Values estimated by a neural network (not simulated directly):

Hg3Te4Zn (P-1), evaluated at temperature T = 300 K / ML-r2SCAN+rVV10 / isotopically pure lattice thermal conductivity 0.4 W/(m K)
BiLiS8Sc4 (R3m), evaluated at temperature T = 300 K / ML-DFT-r2SCAN / isotopically pure lattice thermal conductivity 3 W/(m K)
HgMg2Se4Zn (I-42m) / ML-DFT-r2SCAN / mean lattice thermal conductivity with one isotope of each element at 300 K by the Boltzmann equation in r2SCAN 2.7 W/(m K)
ScAl7N8 (P3m1), temperature: 300 / ML-DFT-r2SCAN / mean lattice thermal conductivity with one isotope of each element at 300 K by the Boltzmann equation in r2SCAN 115 W/(m K)
K2Se4SnZn (P4/nbm), temperature: 300 / ML-r2SCAN+rVV10 / mean lattice thermal conductivity with one isotope of each element at 300 K by the Boltzmann equation in r2SCAN 1.6 W/(m K)
CoMg2N2 (C2/m), temperature: 300 / ML-DFT-r2SCAN / mean lattice thermal conductivity with one isotope of each element at 300 K by the Boltzmann equation in r2SCAN 14 W/(m K)
LaCdO3 (R3) / ML-DFT-r2SCAN / mean lattice thermal conductivity with one isotope of each element at 300 K by the Boltzmann equation in r2SCAN 2.9 W/(m K)
hafnium molybdate (HfMo2O8) (C2/m), evaluated at temperature T = 300 K / ML-r2SCAN+rVV10 / isotopically pure lattice thermal conductivity 2.4 W/(m K)
Ag2O3Ru (Cm), temperature: 300 / ML-DFT-r2SCAN / mean lattice thermal conductivity with one isotope of each element at 300 K by the Boltzmann equation in r2SCAN 4 W/(m K)
CuGeHgS3 (P-1), evaluated at temperature T = 300 K / ML-DFT-r2SCAN / isotopically pure lattice thermal conductivity 0.9 W/(m K)
Na2Sc2In3Ag3Te10 (Pmn21), at 300 K / ML-r2SCAN+rVV10 / isotopically pure lattice thermal conductivity 0.5 W/(m K)
Ni2O6PdSe (R3), evaluated at temperature T = 300 K / ML-r2SCAN+U / isotopically pure lattice thermal conductivity 12 W/(m K)
H4IK3Ni5O9 (P-1), evaluated at temperature T = 300 K / ML-r2SCAN+U / isotopically pure lattice thermal conductivity 2.3 W/(m K)
O5Ti2Zn2 (Pmn21) / ML-DFT-r2SCAN / mean lattice thermal conductivity with one isotope of each element at 300 K by the Boltzmann equation in r2SCAN 5 W/(m K)
Mg5GeSb4 (Pm) / ML-DFT-r2SCAN / mean lattice thermal conductivity with one isotope of each element at 300 K by the Boltzmann equation in r2SCAN 1.0 W/(m K)
Cu4Te4Ti (P-43m), temperature: 300 / ML-r2SCAN+rVV10 / mean lattice thermal conductivity with one isotope of each element at 300 K by the Boltzmann equation in r2SCAN 5 W/(m K)
Al2AsP (R3m), temperature: 300 / ML-r2SCAN+rVV10 / mean lattice thermal conductivity with one isotope of each element at 300 K by the Boltzmann equation in r2SCAN 64 W/(m K)
Au4S3Tl2 (Pmmn), evaluated at temperature T = 300 K / ML-r2SCAN+rVV10 / isotopically pure lattice thermal conductivity 0.5 W/(m K)
Na2Pd3PtS6 (P21), at 300 K / ML-DFT-r2SCAN / isotopically pure lattice thermal conductivity 2.2 W/(m K)
manganese(III) oxide (Mn2O3) (P-1), evaluated at temperature T = 300 K / ML-r2SCAN+U / isotopically pure lattice thermal conductivity 11 W/(m K)
N4NiWZr (Cmcm), evaluated at temperature T = 300 K / ML-DFT-r2SCAN / isotopically pure lattice thermal conductivity 12 W/(m K)
CsLa2S10Sn5Tl3 (C2/m), evaluated at temperature T = 300 K / ML-r2SCAN+rVV10 / isotopically pure lattice thermal conductivity 0.6 W/(m K)
Ag9Ga2NbS10 (P3m1), evaluated at temperature T = 300 K / ML-r2SCAN+rVV10 / isotopically pure lattice thermal conductivity 0.4 W/(m K)
Bi2O15P3Pr3 (P-3), evaluated at temperature T = 300 K / ML-DFT-r2SCAN / isotopically pure lattice thermal conductivity 1.4 W/(m K)
Mg2O3Ti (P63/mmc), temperature: 300 / ML-DFT-r2SCAN / mean lattice thermal conductivity with one isotope of each element at 300 K by the Boltzmann equation in r2SCAN 41 W/(m K)
CaCoNb2O7 (P21), evaluated at temperature T = 300 K / ML-r2SCAN+U / isotopically pure lattice thermal conductivity 2.8 W/(m K)
CuMgPt2O6 (Cc), at 300 K / ML-DFT-r2SCAN / isotopically pure lattice thermal conductivity 17 W/(m K)
LiN2NaSn (Imm2) / ML-DFT-r2SCAN / mean lattice thermal conductivity with one isotope of each element at 300 K by the Boltzmann equation in r2SCAN 11 W/(m K)
BeC2N2S2 (C2/m), evaluated at temperature T = 300 K / ML-r2SCAN+rVV10 / isotopically pure lattice thermal conductivity 12 W/(m K)
Be3IN3 (P21/c), evaluated at temperature T = 300 K / ML-DFT-r2SCAN / isotopically pure lattice thermal conductivity 17 W/(m K)
Be5Si5Sb3As7 (Amm2) / ML-DFT-r2SCAN / mean lattice thermal conductivity with one isotope of each element at 300 K by the Boltzmann equation in r2SCAN 54 W/(m K)
La3S14YZr4 (P42/n), evaluated at temperature T = 300 K / ML-r2SCAN+rVV10 / isotopically pure lattice thermal conductivity 1.8 W/(m K)